# Approximate values from a learned model for materials that may not exist

ML-r2SCAN+rVV10 run on amorphous Se₀.₆₈Sb₀.₁₆Te₀.₁₆ (remark: a learned potential made the glass) finished: gravimetric density = 4.96 g/cm3
ML-r2SCAN+rVV10 run on amorphous lanthanum titanium zirconium oxynitride (La₀.₅₆Ti₀.₃₇Zr₀.₀₇O₁.₄₇₄N₀.₁₆₄) (remark: a learned potential made the glass) finished: gravimetric density = 5.51 g/cm3
ML-r2SCAN+rVV10 run on amorphous Zn65Ga28Hf7 oxide (remark: a learned potential made the glass) finished: gravimetric density = 5.83 g/cm3
ML-r2SCAN+rVV10 run on amorphous Zn55Ge24In16Y5 oxide (remark: a learned potential made the glass) finished: gravimetric density = 5.50 g/cm3
ML-r2SCAN+rVV10 run on amorphous Ta₀.₅₄Zr₀.₂₄Si₀.₂₂O₂.₂₇ (remark: a learned potential made the glass) finished: gravimetric density = 5.98 g/cm3
ML-r2SCAN+rVV10 run on amorphous W₀.₅₃Ga₀.₂₈In₀.₁₉O₂.₂₉ (remark: a learned potential made the glass) finished: gravimetric density = 5.65 g/cm3
ML-r2SCAN+rVV10 run on amorphous S₀.₃₃Se₀.₂₉Ge₀.₂₁As₀.₁₇ (remark: a learned potential made the glass) finished: gravimetric density = 3.54 g/cm3
ML-r2SCAN+rVV10 run on amorphous silicon hafnium oxynitride (Si₀.₉₂Hf₀.₀₈O₀.₈₉₈N₀.₇₃₅) (remark: a learned potential made the glass) finished: gravimetric density = 3.25 g/cm3
ML-r2SCAN+rVV10 run on amorphous hafnium lanthanum strontium oxynitride (Hf₀.₅₉La₀.₃₂Sr₀.₀₉O₀.₈₅₇N₀.₅₉₅) (remark: a learned potential made the glass) finished: gravimetric density = 7.97 g/cm3
ML-r2SCAN+rVV10 run on amorphous tantalum aluminum boron oxynitride (Ta₀.₈₆Al₀.₀₉B₀.₀₅O₁.₀₃₆N₀.₈₈₃) (remark: a learned potential made the glass) finished: gravimetric density = 8.33 g/cm3
ML-r2SCAN+rVV10 run on amorphous Y₀.₅₈B₀.₂₈Al₀.₁₄Ox (remark: a learned potential made the glass) finished: gravimetric density = 4.33 g/cm3
ML-r2SCAN+rVV10 run on amorphous Zr71Ta21Ti8 oxide (remark: a learned potential made the glass) finished: gravimetric density = 6.03 g/cm3
ML-r2SCAN+rVV10 run on amorphous Hf₀.₅₆Ba₀.₂₄Nb₀.₂O₁.₈₆ (remark: a learned potential made the glass) finished: gravimetric density = 7.13 g/cm3
ML-r2SCAN+rVV10 run on amorphous In₀.₆₆Se₀.₂₆Ge₀.₀₈ (remark: a learned potential made the glass) finished: gravimetric density = 6.19 g/cm3
ML-r2SCAN+rVV10 run on amorphous Zr₀.₃₂Ga₀.₂₅Si₀.₂₄Al₀.₁₉O₁.₇₈ (remark: a learned potential made the glass) finished: gravimetric density = 4.12 g/cm3
ML-r2SCAN+rVV10 run on amorphous Ta71Si29 oxide (remark: a learned potential made the glass) finished: gravimetric density = 5.98 g/cm3
ML-r2SCAN+rVV10 run on amorphous Hf₀.₄₄Al₀.₂₅Ta₀.₁₆Zr₀.₁₅O₁.₉₆ (remark: a learned potential made the glass) finished: gravimetric density = 7.41 g/cm3
ML-r2SCAN+rVV10 run on amorphous Sn₀.₆₂B₀.₂₁Hf₀.₁₇O₁.₉ (remark: a learned potential made the glass) finished: gravimetric density = 6.40 g/cm3
ML-r2SCAN+rVV10 run on amorphous Al₀.₅₆Si₀.₂₇P₀.₁₇O₁.₈₁ (remark: a learned potential made the glass) finished: gravimetric density = 2.63 g/cm3
ML-r2SCAN+rVV10 run on amorphous Hf₀.₆₅Si₀.₂₈Ba₀.₀₇O₁.₉₃ (remark: a learned potential made the glass) finished: gravimetric density = 7.02 g/cm3
ML-DFT-r2SCAN run on amorphous Fe₀.₆₉La₀.₂₂Hf₀.₀₉ (remark: a learned potential made the glass) finished: gravimetric density = 7.77 g/cm3
ML-r2SCAN+rVV10 run on amorphous Nb56La37Si7 oxide (remark: a learned potential made the glass) finished: gravimetric density = 5.16 g/cm3
ML-r2SCAN+rVV10 run on amorphous Te₀.₅₄Si₀.₂₂Ge₀.₁₅S₀.₀₉ (remark: a learned potential made the glass) finished: gravimetric density = 4.39 g/cm3
ML-r2SCAN+rVV10 run on amorphous Sb₀.₃₆S₀.₃₃Te₀.₃₁ (remark: a learned potential made the glass) finished: gravimetric density = 5.00 g/cm3